Q: What does ML-DFT (r2SCAN) give for monoclinic Ba₂LuZrHO₅ in Cm, No. 8?
A: The static ε_r is 26.

Task: estimate the ML-r2SCAN with HSE06 band edges result for a strontium-site vacancy (V_{Sr}) in hexagonal Sr₄Nb₂O₉ in P6₃/m, No. 176 (at the defect's most favorable μ limit) (remark: further charges may be stable).
Answer: formation energy ΔE_f with the Fermi level at the center of the bandgap 0.9 eV

Task: estimate the ML-r2SCAN+U result for hexagonal CrP₃O₉ in P6̄c2, No. 188.
Answer: enthalpy of formation -2.4 eV per atom

Q: What does an ML model of the study of adsorption in HSE06+D4 (starting from r2SCAN's structures) give for a (011)-oriented orthorhombic Nb₄Ge₃ surface in I222, No. 23?
A: The ΔE_S* (HSE06+D4) is -2.9 eV.

Task: estimate the ML-RPBE result for a (110)-oriented tetragonal K₄TeO₅ surface in I4, No. 79.
Answer: RPBE-calculated nitrogen adsorption energy ΔE_N* 2.3 eV

Q: What does ML-hybrid DFT (HSE06) give for tetragonal LaYSc₂O₆ in P4₂mc, No. 105 (remark: without LO-TO splitting)?
A: The maximum zone-center phonon frequency (no LO-TO splitting) is 701 cm-1.

Q: What does ML-r2SCAN+rVV10 with HSE06 band edges give for monolayer MoSe2 on TaC(100) (remark: this method failed a lab check)?
A: The Schottky barrier Φ_n is 0.3 eV.

Q: What does ML-r2SCAN+rVV10 with HSE06 band edges give for the LaAlO₃ (100) (Pm3̄m)/Y₃TaO₇ (010) (C222₁) heterointerface?
A: The valence band offset ΔE_v (positive if lower in Y₃TaO₇) is -0.3 eV.

Q: What does ML-DFT (r2SCAN) give for the (112) surface of RhSn3 in Cmcm?
A: The E_vac − E_F is 4.4 eV.

Q: What does ML-r2SCAN+rVV10 give for Al₀.₅₉La₀.₂₃Hf₀.₁₈O₁.₃N₀.₁₉ glass (remark: a learned potential made the glass)?
A: The energy of formation ΔE_f is -3.2 eV per atom.

Task: estimate the ML-DFT (r2SCAN) result for monoclinic SrGaTaO₅ in C2/c, No. 15.
Answer: hole mass 2.9 mₑ

Q: What does ML-DFT (r2SCAN) give for a (111)-oriented tetragonal K₃IO₅ surface in P4/nmm, No. 129?
A: The surface energy is 0.4 J m-2.

Q: What does ML-r2SCAN+U+rVV10 and HSE06 give for monoclinic Cs₂RbFeNi₂Br₁₀ in C2/c, No. 15?
A: The static ε_r is 7.

Task: estimate the ML-r2SCAN+rVV10 result for tetragonal Si₃Ni₂₂Te₄Au₃ in I4/mmm, No. 139.
Answer: predicted energy band gap 0.0 eV

Task: estimate the ML-DFT (r2SCAN) result for amorphous Si58Zr23Al19 oxide (remark: a learned potential made the glass).
Answer: static relative permittivity ε_r 6.9

Q: What does ML-r2SCAN+rVV10 give for Gd4Ti3Pt4W in Cm?
A: The shear modulus μ is 41 GPa.

Q: What does ML-HSE06 + spin-orbit coupling give for MgS0.125Se0.8125Te0.0625/Hg0.3125Zn0.3125Mg0.375Se on InP(001) (remark: this method failed a lab check)?
A: The valence band offset ΔE_v (positive if lower in Hg₀.₃₁₂₅Zn₀.₃₁₂₅Mg₀.₃₇₅Se) is -0.5 eV.

Task: estimate the ML-r2SCAN+rVV10 result for orthorhombic CaHgSiS₄ in Ama2, No. 40.
Answer: electron effective mass 0.5 mₑ

Task: estimate the ML model of a dielectric-dependent hybrid + spin-orbit coupling result for the Sr₀.₅Ca₀.₅SnO₃–BiGa₀.₅In₀.₅O₃ heterointerface, pseudomorphic on AgSbO₃(001) (remark: this method failed a lab check).
Answer: conduction band offset ΔE_c (positive if lower in Sr₀.₅Ca₀.₅SnO₃) 0.3 eV

Q: What does ML-r2SCAN+rVV10 with HSE06 band edges give for PdCoO₂ (0001) (R3̄m) deposited on Sc₂Te₃ (001) (Fddd) (remark: this method failed a lab check)?
A: The Schottky barrier Φ_n is 0.2 eV.

Task: estimate the ML-hybrid DFT (HSE06) result for monoclinic Fe₃AlF₁₂ in C2, No. 5.
Answer: predicted energy band gap 5.0 eV

Task: estimate the ML-hybrid DFT (HSE06) result for amorphous Al47Mg35Sc10Si8 oxide (remark: a learned potential made the glass).
Answer: predicted band gap (tail states included) 5.1 eV

Q: What does ML-r2SCAN+rVV10 on a learned potential's paths give for Ag migration by the interstitial mechanism in La3AgSiSe7 in P63 (charge: 1, path: the easiest)?
A: The activation energy for migration is 0.2 eV.

Q: What does an ML model of a learned potential give for Si₀.₅₂La₀.₃₄Y₀.₁₄O₁.₀₅N₀.₄₇ glass?
A: The mass density ρ_m is 4.6 g cm⁻³.

Task: estimate the ML-DFT (r2SCAN) result for hexagonal YSc₃Al₄Ga₃Co in P6₃/mmc, No. 194.
Answer: Drude plasma frequency 2.6 eV

Task: estimate the ML-DFT (r2SCAN) result for orthorhombic ScCo₂ZrC in Cmcm, No. 63.
Answer: Drude plasma frequency 2.5 eV

Q: What does an ML model of the study of adsorption in HSE06 (starting from r2SCAN's structures) give for a (111)-oriented tetragonal La₂Ni₄InP₃ surface in P4̄m2, No. 115?
A: The energy of adsorption of CO from the Heyd–Scuseria–Ernzerhof (HSE06) functional is -1.6 eV.

Task: estimate the ML-r2SCAN and r2SCAN+rVV10 result for Na2GeS3 in C2/m.
Answer: ε_inf 4.0

Q: What does ML-r2SCAN+rVV10 with HSE06 band edges give for the SrCaSn (100) (Pnma)/Cu₂ZnSnS₄ (100) (I4̄) heterointerface?
A: The valence band offset ΔE_v (positive if lower in Cu₂ZnSnS₄) is 0.7 eV.

Q: What does ML-DFT (r2SCAN) give for cubic Mn₃InP in Pm3̄m, No. 221?
A: The average linear thermal expansion coefficient at 300 K is 17 ppm/°C.

Q: What does ML-r2SCAN+rVV10 with HSE06 band edges give for P4/mbm YB4(110) on Cmcm Ta3N5(001) (remark: this method failed a lab check)?
A: The Schottky barrier Φ_n is 0.2 eV.

Q: What does ML-HSE06, on the structure from r2SCAN+U give for Rb2NaVF6 in I4/mmm?
A: The ε_inf is 2.1.